* As(SO4)F3 (P212121, orthorhombic): ML-r²SCAN+rVV10 shifted to the HSE06 gap onset of direct absorption at 10 per μm 7.07 eV
* PtSiS4 (P2/m, monoclinic): ML-r²SCAN+rVV10 shifted to the HSE06 gap onset of direct absorption at 10 per μm 2.49 eV
* Cs2Ge3As3 (Pnnm): ML-r²SCAN+rVV10 shifted to the HSE06 gap onset of direct absorption at 10 per μm 2.30 eV
* Cs2Y2PaSe6 (C2/m, monoclinic): ML-r²SCAN+rVV10 shifted to the HSE06 gap onset of direct absorption at 10 per μm 4.22 eV